## Sc4S2CuGa (R-3m)
ML-r2SCAN results
resistivity–mean free path product (ρλ): 17.4 ×10⁻¹⁶ Ω m²

## ZrIr3 (111) deposited on Pt (100), lattice match 2
ML-r²SCAN+rVV10 results
shortest nearest-neighbor distance across the interface: 2.68 Å

## CoCa3P2 (Pnma)
ML-r2SCAN results
resistivity–mean free path product (ρλ): 133 ×10⁻¹⁶ Ω m²

## ZrTiBeBi2Rh (P4/mmm)
ML-r2SCAN results
vibrational Helmholtz energy A_vib at 600 K: -166 meV/atom